Throughout this document, values are a machine-learned model's estimates of what the named functional would produce, not calculations or measurements. Some random noise has been added.

Checked the ML-r²SCAN solute segregation energy (energy with the dopant at its preferred interface site less that with it in the semiconductor) for the Na interstitial at the interface between FeCo₂Si and Si (110) (remark: an idealized interface) and got -1.4 eV.
Checked the ML-r²SCAN relaxed interfacial work of separation for W (110) on Al₂SiO₅ (001) with an amount of O equivalent to 0.56 ML trapped beneath the film (remark: not checked against measurements) and got 0.74 J/m^2.
The ML-r2SCAN+rVV10 result for the relaxed work of adhesion of Ag (001) on TiC (001) with F at 1.11 monolayer coverage trapped beneath the film (remark: this method has passed no lab check, and failed one on pairs that react) is 2.2 J/m^2.
Property: relaxed work of separation (impurity left on the energetically preferred surface); system: an overlayer of Cr (110) on MgO (110) with Mn at a dose of 2.7e14 cm^-2 at the buried interface (remark: this method failed a lab check: a work of adhesion's change between two substrates); ML-r2SCAN+rVV10 value: about 2.9 J/m^2.
The binding energy (positive if they attract) (between neutral defects) for a pair made of Cu in an interstitial position and Sc in an interstitial position (Cu(i)–Sc(i)) in silicon, according to ML-HSE06, is 0.5 eV.
For the segregation energy per atom (most stable interface position minus a position inside the semiconductor) for F at an interstitial site where RhSi meets Ge (100) (remark: an idealized interface), the ML-r²SCAN value is -0.8 eV.
In the ML-HSE06 description of the vacancy-centred Si2AsV cluster in diamond-cubic Ge (Fd-3m), the total association energy (energy released when the vacancy and all dopants come together, all species neutral) is 1.43 eV.
Within ML-r²SCAN, the interfacial dopant segregation energy for interstitial Hf at the interface that Si (110) forms with LaIr₂ (remark: an idealized interface) comes to -2.5 eV.
Density functional theory with ML-HSE06 puts the interstitial detachment energy (cost of moving the added interstitial far from the cluster, all species neutral) for interstitial Nb held at a vacant site bordered by four C in substitutional positions in diamond cubic Si (Fd-3m) at about 3.6 eV.
For the binding energy (positive if they attract) (between neutral defects) of the palladium-hafnium pair (Pd_i–Hf_Mo) in 2H-MoS2 (P63/mmc), ML-HSE06 yields 1.58 eV.
